Rough figures, taken from calculations and perturbed at random.

According to approximate DFT-HSE06, the migration barrier within the (0 0 1) plane for diffusion of interstitial In in aluminum nitride (3+ charge state) (remark: r2SCAN's barrier changed by +0.38 eV from the smaller supercell to the larger, so it may not be converged in the cell's size; In r2SCAN a form with the displaced host atom further from the guest, or the host further rearranged, lies up to 0.3 eV below the lowest compact form) equals 1.64 eV.
Approximate DFT-r2SCAN puts the barrier to migration in the [0 0 1] direction for Cu migration by the interstitial mechanism in HfO2 (Pca21, polar orthorhombic, charge +1) at 0.93 eV.
Within approximate DFT-r2SCAN, the barrier to migration in the [1 0 0] direction for diffusion of interstitial As in ordered ferroelectric HZO (5+ charge state) comes to 3.28 eV.
Question: For diffusion of interstitial Ni in garnet YAG (neutral charge state), what is the migration barrier in all three dimensions in approximate DFT-r2SCAN? Answer: 0.3 eV.
For a system consisting of Zn migration by the interstitial mechanism in SiGe (F-43m, ordered zinc-blende, charge 0), the approximate DFT-HSE06 migration barrier in all three dimensions is 0.75 eV.
